Properties predicted by machine learning for possibly hypothetical materials (not calculations):

ML-r²SCAN with HSE06 band edges run on LaBiCu2O2Se2 (No. 99), Dy dopant on a La site (remark: further charges may be stable; 4f levels left out) finished: transition level above valence band (0/-1) = 1.25 eV
ML-r2SCAN run on Ti4Nb3Al9 (P4/mmm) finished: plasma frequency = 3.54 eV
an ML model of a dielectric-dependent hybrid+SOC run on β-In0.5Ga1.5O3/β-Al0.5In0.5GaO3, pseudomorphic on β-AlIn0.5Ga0.5O3(−201) (remark: this method failed a lab check) finished: hole barrier from the first layer into the second = -0.08 eV
ML-RPBE run on (11-21)-oriented Cu7GaN2 surface (No. 191) finished: adsorption energy of H by RPBE = -0.46 eV
ML-r²SCAN and HSE06 run on Sc3VO7 (No. 20) finished: static dielectric constant = 58.7
ML-r²SCAN with HSE06's shift run on a-As73Ge12Se15 (remark: a learned potential made the glass; this method failed a lab check) finished: predicted Tauc gap = 0.90 eV
ML-r²SCAN, averaged at 300 K, over all directions run on KBiO3 (No. 62) finished: mean hole mass = 6.2 mₑ
ML-r²SCAN+rVV10 run on Im-3m W(111)/P-3m1 CaI2(0001) junction, fit 2 (remark: this method failed a lab check) finished: work of separation = 0.46 J/m²
ML-r²SCAN with HSE06's shift run on a-As17Ge44Sb17Te22 (remark: a learned potential made the glass; this method failed a lab check) finished: predicted Tauc gap = 0.30 eV
ML-r2SCAN run on (1-45)-oriented KBa15V6Mo2O32 surface (No. 2) finished: surface energy = 0.74 J/m²
ML-r²SCAN+rVV10 run on Fm-3m PtIn2(111)/R-3 Te4O9(0001) junction (remark: this method failed a lab check) finished: work of separation = 0.55 J/m²
ML-r²SCAN+D3 run on a-Ge20Se51Si29 (remark: a learned potential made the glass) finished: formation energy = -0.20 eV/atom